Estimated by a model fitted to DFT

Task: estimate the ML-estimated r2SCAN+rVV10 result for tetragonal WSi2(101)/cubic Ir(111).
Answer: work of separation 4.67 J/m²

Task: estimate the ML-estimated r2SCAN+rVV10 result for cubic RuAl(111)/β-W(100).
Answer: work of separation 6.1 J/m²

Task: estimate the ML-estimated r2SCAN+rVV10 result for hexagonal Mg(10-10)/cubic Si(111) (remark: this method failed a lab check: work of separation).
Answer: work of separation 2.01 J/m²

Task: estimate the ML-estimated r2SCAN+rVV10 result for cubic Ir(111)/monoclinic NbTe2(10-1).
Answer: work of separation 1.74 J/m²